Output of a DFT surrogate for known or invented materials

orthorhombic Y3Pd2Ba2 in Cmmm; ML-DFT-r2SCAN; ħω_p 2.28 eV
rhombohedral La2U2Ni5 in R-3m; ML-r2SCAN+rVV10; estimated band-gap energy 0.00 eV
MgCN2 in R-3m, interstitial Cu, in the growth that favours it most; ML-r2SCAN with HSE06 band edges (remark: further charges may be stable); energy of defect formation with the Fermi level at the gap centre 4.02 eV
monoclinic KLa5V2O13 in C2/m, absolute temperature 300 K; ML-r2SCAN+U; isotopically pure κph 2.13 W/mK
Ag2Li3FeO4 in Ibam; ML-DFT-HSE06; estimated band-gap energy 2.89 eV
As54Ge5S15Se26 glass; ML-r2SCAN+D3 (remark: a learned potential made the glass); estimated energy gap excluding band tails 1.60 eV
monoclinic Pd7Se2 (001)/hexagonal ZnO (11-20) junction; ML-r2SCAN+rVV10 (remark: this method failed a lab check); work of separation 1.31 J m⁻²
Y3ONS2 in C2/m, F on S's site; ML-DD-RSH-CAM (remark: further charges may be stable); (1-/0) level relative to the valence band maximum 3.82 eV
monoclinic CPN3 in C2/c; ML-DFT-r2SCAN; hole effective mass 2.75 m0
Al0.125In0.875P0.6875Sb0.3125/Si0.4375Ge0.53125Sn0.03125 heterojunction on a (001) AlAs0.875Sb0.125 substrate; ML-HSE06 + SOC (remark: this method failed a lab check); conduction band offset (Si0.4375Ge0.53125Sn0.03125 relative to Al0.125In0.875P0.6875Sb0.3125) -0.13 eV
monoclinic Ni5Si (131) surface in C2/m; ML-DFT-r2SCAN; work function 4.99 eV
Ti3Cu4/Cd2SeTe (001) metal-semiconductor junction; ML-DFT-r2SCAN; specific interface energy γi -0.22 J m⁻²
Ge19Sb17Te64 glass; ML-r2SCAN with HSE06's shift (remark: a learned potential made the glass; this method failed a lab check); estimated Tauc optical gap 0.55 eV
Ga0.25In0.75As/Ga0.75In0.25Sb heterojunction on a (001) In0.375Al0.625As substrate; ML-HSE06 + SOC (remark: this method failed a lab check); conduction band offset (In0.25Ga0.75Sb relative to In0.75Ga0.25As) 0.77 eV
monoclinic K3SrPu2O9 in Cm; ML-r2SCAN and HSE06; electronic part of the relative permittivity (εel) 3.81
cubic Ba2YAsO6 (100) surface in Fm-3m; ML-DFT-r2SCAN; surface energy per unit area 1.09 J m⁻²
Ta2C/InP (110) metal-semiconductor junction; ML-DFT-r2SCAN; specific interface energy γi 1.06 J m⁻²
Nb0.62Hf0.26La0.12O2.25 glass; ML-r2SCAN+rVV10 (remark: a learned potential made the glass); tensile modulus 86 GPa
K3NbSe4 in Pnma, Ti on Nb's site; ML-r2SCAN+rVV10 with HSE06 band edges (remark: further charges may be stable); (1-/0) level relative to the valence band maximum 0.81 eV
LaCu2/AlGaAs2 (001) metal-semiconductor junction; ML-DFT-r2SCAN; specific interface energy γi -1.14 J m⁻²
Zr2Pd2GaTl in I-42d, (001) surface, from the bulk band edges; ML-DFT-HSE06; ionization potential 4.50 eV
monoclinic ZnNiF4 in C2/m; ML-DFT-r2SCAN (remark: without LO-TO splitting); highest Γ-point phonon frequency 515 cm⁻¹
rhombohedral ordered Hf0.5Ti0.5Fe in R-3m; ML-DFT-r2SCAN; K0 136 GPa
amorphous HfO2/Lu3Sn interface; ML-DFT-r2SCAN (remark: a learned potential made the glass; this method failed a lab check); metal gate effective work function 3.29 eV
cubic ordered AlIn0.75Ga0.25S in Im-3; ML-r2SCAN+rVV10; estimated band-gap energy 0.08 eV
CsNaHgSe2 in Cmme; ML-r2SCAN+rVV10; K0 18.9 GPa
monoclinic Rb2TiClF11 (210) surface in C2/c; ML-DFT-r2SCAN; surface energy per unit area 0.12 J m⁻²
In (101) deposited on anti-rutile-structured Ti2N (101); ML-r2SCAN+rVV10 (remark: this method failed a lab check); work of separation 2.33 J m⁻²
tetragonal Cs2Cd6Te7 in P4_2nm; ML-r2SCAN+rVV10 (remark: without LO-TO splitting); highest Γ-point phonon frequency 174 cm⁻¹
Pt3Sn (111) deposited on Ga2O3 (010) (β-gallia type); ML-r2SCAN+rVV10 with HSE06 band edges; Schottky barrier to the conduction band 1.61 eV
monolayer ZrS2 on Ta2Se; ML-r2SCAN+rVV10; unrelaxed work of separation W_sep 0.43 J m⁻²
Zn0.7Ga0.25In0.05O1.15 glass; ML-r2SCAN+rVV10 (remark: a learned potential made the glass); per-atom formation energy -1.68 eV per atom